Y4HfO5 (space group P4/mmm); ML-DFT-r2SCAN; magnetic moment 0.000 μ_B/atom
Sc(0001) on TaN(10−11) (ε-TaN structure); ML-r²SCAN+rVV10 (remark: this method failed a lab check); work of adhesion W_ad (at most 2γ_metal) 3.06 J/m²